Machine-learning estimates, not calculations

According to estimated r2SCAN+rVV10, hexagonal MoN (11-20)/cubic GaP (110) (remark: this method failed a lab check: work of separation) has a work of separation of 1.9 J m-2.